Learned estimates of DFT results (not first-principles results)

bilayer CuF(OH)
functional: ML-r2SCAN+rVV10
remark: this method failed a lab check
work of separation: 0.862 J/m²

bilayer Na2Hf(OSr)6
functional: ML-r2SCAN+rVV10
remark: this method failed a lab check
work of separation: 0.376 J/m²

bilayer TaS2Br2
functional: ML-r2SCAN+rVV10
remark: this method failed a lab check
work of separation: 0.224 J/m²

bilayer NaB(OH)4
functional: ML-r2SCAN+rVV10
remark: this method failed a lab check
work of separation: 0.563 J/m²

bilayer TaCrSe5
functional: ML-r2SCAN+rVV10
remark: this method failed a lab check
work of separation: 0.389 J/m²

bilayer CuC3NH4I
functional: ML-r2SCAN+rVV10
remark: this method failed a lab check
work of separation: 0.224 J/m²

bilayer GaGeSe
functional: ML-r2SCAN+rVV10
remark: this method failed a lab check
work of separation: 0.251 J/m²

bilayer Pt2WSe2
functional: ML-r2SCAN+rVV10
remark: this method failed a lab check
work of separation: 0.421 J/m²

bilayer AgYP2Se6
functional: ML-r2SCAN+rVV10
remark: this method failed a lab check
work of separation: 0.252 J/m²

bilayer ZrI2
functional: ML-r2SCAN+rVV10
remark: this method failed a lab check
work of separation: 0.250 J/m²

bilayer SnPHO3
functional: ML-r2SCAN+rVV10
remark: this method failed a lab check
work of separation: 0.320 J/m²

bilayer MgCo2S4
functional: ML-r2SCAN+rVV10
remark: this method failed a lab check
work of separation: 0.400 J/m²

bilayer ZnHI
functional: ML-r2SCAN+rVV10
remark: this method failed a lab check
work of separation: 0.201 J/m²

bilayer NbO2I
functional: ML-r2SCAN+rVV10
remark: this method failed a lab check
work of separation: 0.267 J/m²

bilayer Nb3TiV6
functional: ML-r2SCAN+rVV10
remark: this method failed a lab check
work of separation: 0.400 J/m²

bilayer TiZnTeO6
functional: ML-r2SCAN+rVV10
remark: this method failed a lab check
work of separation: 0.464 J/m²

bilayer SrHBr
functional: ML-r2SCAN+rVV10
remark: this method failed a lab check
work of separation: 0.320 J/m²

bilayer TlSiTe
functional: ML-r2SCAN+rVV10
remark: this method failed a lab check
work of separation: 0.312 J/m²

bilayer TiCuP2Se6
functional: ML-r2SCAN+rVV10
remark: this method failed a lab check
work of separation: 0.278 J/m²

bilayer Mg2Al2S5
functional: ML-r2SCAN+rVV10
remark: this method failed a lab check
work of separation: 0.246 J/m²

bilayer AgIO3
functional: ML-r2SCAN+rVV10
remark: this method failed a lab check
work of separation: 0.739 J/m²

bilayer Ta3GeTe6
functional: ML-r2SCAN+rVV10
remark: this method failed a lab check
work of separation: 0.364 J/m²

bilayer CrTeS4
functional: ML-r2SCAN+rVV10
remark: this method failed a lab check
work of separation: 0.310 J/m²

bilayer CaHCl
functional: ML-r2SCAN+rVV10
remark: this method failed a lab check
work of separation: 0.363 J/m²

bilayer CuI(OH)
functional: ML-r2SCAN+rVV10
remark: this method failed a lab check
work of separation: 0.347 J/m²

bilayer Ta2Te3
functional: ML-r2SCAN+rVV10
remark: this method failed a lab check
work of separation: 0.352 J/m²

bilayer AsI3
functional: ML-r2SCAN+rVV10
remark: this method failed a lab check
work of separation: 0.209 J/m²

bilayer VIrSe4
functional: ML-r2SCAN+rVV10
remark: this method failed a lab check
work of separation: 0.375 J/m²

bilayer Sr2N
functional: ML-r2SCAN+rVV10
remark: this method failed a lab check
work of separation: 0.469 J/m²

bilayer NiI2
functional: ML-r2SCAN+rVV10
remark: this method failed a lab check
work of separation: 0.228 J/m²

bilayer CaAsSe3
functional: ML-r2SCAN+rVV10
remark: this method failed a lab check
work of separation: 0.248 J/m²

bilayer CoSb2O3Br2
functional: ML-r2SCAN+rVV10
remark: this method failed a lab check
work of separation: 0.251 J/m²